Estimated by a model fitted to DFT

ML-hybrid DFT (HSE06) gives the arsenic–vacancy pair moving on the silicon sublattice in carborundum (SiC) (F4̄3m) (3C, q = +2) a migration barrier of 6.95 eV.
estimated DFT (r2SCAN) gives the bromine–vacancy pair moving on the oxygen sublattice in aluminum(III) oxide (Al₂O₃) (C2/m) (θ-phase, q = -1) a migration barrier of 4.43 eV.